Surrogate-model predictions

{"formula": "Pd2Si (0001) with a Zn (0001) overlayer", "xc": "estimated r2SCAN+rVV10", "remark": "this method has passed no lab check, and failed one on pairs that react", "ideal work of separation [J m⁻²]": 2.09}
{"formula": "cubic Cu (111)/cubic ScAuSn (110) interface", "xc": "estimated r2SCAN+rVV10", "remark": "this method failed a lab check: work of separation", "ideal work of separation [J m⁻²]": 2.71}
{"formula": "TiSi2 (010) (Cmcm)/hexagonal TiB2 (10-12) interface", "xc": "estimated r2SCAN+rVV10", "ideal work of separation [J m⁻²]": 3.57}
{"formula": "hexagonal LaGa2 (10-12)/cubic YAg (110) interface", "xc": "estimated r2SCAN+rVV10", "ideal work of separation [J m⁻²]": 2.09}